Approximate values from a learned model (not calculations).

Calculations on Fd-3m TiW(110) [bcc (110)] on P63mc CdBr2(0001) [4H polytype] with ML-r²SCAN+rVV10 with HSE06 band edges (remark: this method failed a lab check) yield an electron injection barrier of 0.26 eV.

Calculations on a film of Pm3̄m TbZn(110) on Fm3̄m YN(100) with ML-r²SCAN+rVV10 with HSE06 band edges (remark: this method failed a lab check; 4f levels left out) yield an electron injection barrier of -0.33 eV.

Calculations on a film of I4/m Ti₅Se₄(100) on Pmc2₁ AlInN₂(100) [wurtzite (11-20)] with ML-r²SCAN+rVV10 with HSE06 band edges (remark: this method failed a lab check) yield an electron injection barrier of 0.55 eV.

Calculations on a film of Pnma Ru₂Si(010) on F4̄3m GaN(110) with ML-r²SCAN+rVV10 with HSE06 band edges (remark: this method failed a lab check) yield an electron injection barrier of 0.87 eV.